Machine-learning estimates, not calculations

Compound	Symmetry	Case	Method	Result
diamond-cubic C	-	interstitial Cr diffusion, charge state 0	ML-HSE	migration barrier 2.95 eV
rhombohedral AlLaO3	-	interstitial Sn diffusion, charge state +4	ML-estimated HSE	migration barrier 2.02 eV
ZB GaAs	-	Al_{Ga}–Si_{Ga} pair	ML-estimated HSE	E_bind for neutral defects (energy cost of separating the pair) -0.02 eV
sphalerite (ZnS)	-	Mg_{Zn}–v_{Zn} pair	surrogate HSE	E_bind for Fermi energy at the valence band edge (energy cost of separating the pair) 0.19 eV
θ-Al2O3	C2/m	Li on Al's site next to Mn on Al's site	estimated HSE	E_bind for Fermi energy at mid-gap (energy cost of separating the pair) 0.17 eV
tetragonal SnO	-	interstitial W diffusion, charge state +3	ML-r²SCAN	migration barrier 1.27 eV
ZrO2	P21/c	Zn migration by the interstitial mechanism, monoclinic, charge +2	estimated r²SCAN	migration barrier 2.16 eV
diamond cubic Si	Fd-3m	interstitial Cl next to interstitial Cu	ML-estimated HSE	E_bind for Cl_{i}^+ + Cu_{i}^+ -> (Cl_{i}–Cu_{i})^2+ (energy cost of separating the pair) -0.06 eV